A machine-learned model estimated all of the following values to approximate the stated functional; they are not calculations or measurements. Some random noise has been added.

Within the ML-predicted r²SCAN approximation, the interfacial work of separation for a film of Au(111) on rock salt-structured NaF(001) with 0.20 ML of O at the interface (remark: not checked against measurements) takes the value 0.0 J m⁻².
What does ML-predicted r²SCAN+rVV10 give for the interfacial work of separation of the interface between Rh(111) and Si₃N₄(0001) (α-silicon nitride type) containing Ti at an areal density of 13.5 nm^-2 (remark: this method failed its lab check)? 3.6 J m⁻².
Note on the Pd(001)/C-terminated tungsten carbide-structured WC(0001) junction incorporating O impurities at 8.0e14 cm⁻² (remark: this method has passed no lab check, and failed one on pairs that react): work of separation after relaxation with ML-predicted r²SCAN+rVV10 is 1.0 J m⁻².
Entry for TiN(001) bonded to HfO₂(111) (baddeleyite type) with 12.3 atoms of O per square nanometre in between (remark: not checked against measurements): ML-predicted r²SCAN film-substrate work of separation (including relaxation, with the impurity remaining on the surface where it is more stable) = about 0.56 J m⁻².
What does ML-predicted r²SCAN+rVV10 give for the work of separation (relaxed separated slabs minus the joined interface, per unit area, with the impurity on its preferred side) of the CuPd(110)/HfO₂(101) (tetragonal zirconia type) boundary decorated with B at 0.29 monolayer coverage (remark: this method failed a lab check: a work of adhesion's change between two substrates)? 1.39 J m⁻².
Our ML-predicted r²SCAN+rVV10 estimate of the work of separation (relaxed separated slabs minus the joined interface, per unit area, with the impurity on its preferred side) for Ni(001) in contact with X2 oxyorthosilicate-structured Y₂SiO₅(-111) across an interface containing an amount of C equivalent to 2/3 ML (remark: this method failed a lab check: a work of adhesion's change between two substrates) is about 1.2 J m⁻².
The ML-predicted r²SCAN value of the relaxed separation work (lower of the values for leaving the impurity on the film or on the substrate) for a layer of Pd(001) on a substrate of lithiophosphate-structured Li₃PO₄(010) with a sheet density of 2.3e14 N atoms per cm² sandwiched between them (remark: not checked against measurements) is 0.4 J m⁻².
ML-predicted r²SCAN | a film of In(101) on Al-terminated aluminium diboride-structured AlB₂(0001) with 2.9e14 atoms/cm² of F at the interface (remark: not checked against measurements) | impurity-modified work of separation | 0.3 J m⁻²
Entry for Sn(100)/zircon-structured ZrSiO₄(101) with an amount of O equivalent to 1.05 ML between film and substrate (remark: not checked against measurements): ML-predicted r²SCAN relaxed interfacial work of separation = about 1.0 J m⁻².
Our ML-predicted r²SCAN+rVV10 estimate of the relaxed film-substrate work of separation for FeSi-structured CoSi(110) coated with Au(001), with S at 7.4 atoms per nm² at the boundary (remark: this method has passed no lab check, and failed one on pairs that react) is about 0.6 J m⁻².
According to ML-predicted r²SCAN, the relaxed work of separation (cost per unit area of detaching the film, with the impurity on the more favourable face) for an interface holding Cr impurities at 1.4e15 cm⁻² between Rh(111) and Ga₂O₃(010) (β-gallia type) (remark: not checked against measurements) equals 3.10 J m⁻².
With exchange and correlation described by ML-predicted r²SCAN, the separation energy per unit area (after relaxation, impurity kept on the side that minimizes the energy) for the Mo(110)/V-terminated cubic perovskite-structured SrVO₃(001) interface after the addition of 9.1 atoms of N per square nanometre (remark: not checked against measurements) is about 0.8 J m⁻².
Applied to an interface holding H at a dose of 1.3e15 cm^-2 between Pt(001) and berlinite-structured GaPO₄(01-12) (remark: this method failed a lab check: a work of adhesion's change between two substrates), ML-predicted r²SCAN+rVV10 gives the relaxed work of separation as 0.6 J m⁻².
For a system consisting of the Zn(0001)/C-terminated tungsten carbide-structured WC(0001) interface with H at 1/4 monolayer coverage (remark: not checked against measurements), the ML-predicted r²SCAN relaxed separation work is about 2.2 J m⁻².
Density functional theory with ML-predicted r²SCAN puts the relaxed work of separation for Sn(100) on Ta-terminated aluminium diboride-structured TaB₂(0001) with Cl at 2/3 monolayer coverage trapped beneath the film (remark: not checked against measurements) at about 0.03 J m⁻².
The ML-predicted r²SCAN+rVV10 result for the relaxed separation work (lower of the values for leaving the impurity on the film or on the substrate) of Mo(110) bonded to N-terminated ε-Fe2N-structured Ta₂N(11-21) with 9.8 B atoms per square nanometre in between (remark: this method has passed no lab check, and failed one on pairs that react) is 3.00 J m⁻².
If ML-predicted r²SCAN is used for the Rh(001)-on-HfO₂(100) (polar orthorhombic hafnia type) interface carrying 2.0 N atoms per square nanometre (remark: not checked against measurements), the resulting relaxed work of separation (impurity left on the energetically preferred surface) is 0.85 J m⁻².
If ML-predicted r²SCAN is used for Os(0001) on wurtzite-structured ZnO(10-10) with 13.9 F atoms per square nanometre between them (remark: not checked against measurements), the resulting impurity-modified work of separation is about 0.6 J m⁻².
